Output of a DFT surrogate for possibly hypothetical materials (not simulated directly)

formula, symmetry, system, functional, surface formation energy [J/m²]
V₆Mn₂Al, #12, (2 0 1̄) surface, ML-RPBE, 2.14
pyrochlore Cd₂Ru₂O₇, -, (1 0 0) surface, ML-r2SCAN meta-GGA, 1.41